These calculated values have been blurred a little, so none is exact

| formula | symmetry | system | theory | remark | result |
|---|---|---|---|---|---|
| C | Fd-3m | Ge on C's site next to N on C's site | approximate HSE06 | - | binding energy (positive if they attract) (Ge_C(0) + N_C(+1) → Ge_C–N_C(+1)) 1.19 eV |
| rhombohedral LaAlO3 | - | 1NN complex of one N atom in place of a host O atom with a single Si atom replacing Al | approximate HSE06 | - | stabilization energy of the pair in N_O(0) + Si_Al(+1) → N_O–Si_Al(+1) 0.22 eV |
| HfZrO4 | - | La in interstitial configuration [+3], ordered ferroelectric | approximate r2SCAN | r2SCAN's barrier changed by -0.43 eV from the smaller supercell to the larger, so it may not be converged in the cell's size; In r2SCAN a form with the displaced host atom further from the guest, or the host further rearranged, lies up to 0.4 eV below the lowest compact form; The r2SCAN search in 96 sites also met a path whose top is at only about 2.9 eV; The lowest form's or the saddle's largest moves, in the smaller cell and then in HSE06, add up to over 0.8 Å, so HSE06's value is less sure | diffusion barrier (along [0 0 1]) 3.07 eV |
| HfO2 | Pca21 | Y-on-Hf substitution in the first coordination shell of one Sr atom in place of a host Hf atom | approximate HSE06 | - | binding energy (positive if they attract) (Fermi level at mid-gap) -0.44 eV |
| θ-Al2O3 | - | O vacancy next to one F atom in place of a host O atom | approximate HSE06 | - | thermodynamic charge transition level (0/-1) from the valence band 5.94 eV |
| zinc-blende InP | F-43m | N_P-H_i pair | approximate HSE06 | - | Fermi-level-dependent binding energy at mid-gap 1.07 eV |
| bixbyite In2O3 | - | C-on-O substitution and an empty O lattice site side by side | approximate HSE06 | - | charge-conserving binding energy for C_O(+2) + v_O(+1) + 3 e⁻ → C_O–v_O(0) 1.17 eV |
| bulk hexagonal BN | - | substitutional Si on the B site next to a single Si atom replacing B | approximate HSE06 | - | binding energy for E_F pinned at the valence band's top -0.74 eV |
| wurtzite GaN | P63mc | C_N-Fe_Ga complex | approximate HSE06 | - | (0/-1) level measured from the valence band maximum 1.9 eV |
| Y2O3 | Ia-3 | B_i carrying total charge +3, bixbyite | approximate r2SCAN | - | long-range migration barrier (in all three dimensions) 2.84 eV |
| silicon | - | extra H atom between lattice sites in the first coordination shell of the Ag-on-Si substitution | approximate HSE06 | - | ε(0/-1) referenced to the valence band edge 0.5 eV |
| α-quartz SiO2 | P3221 | B on Si's site next to F on O's site | approximate HSE06 | - | binding energy (positive if they attract) (Fermi level at mid-gap) 3.17 eV |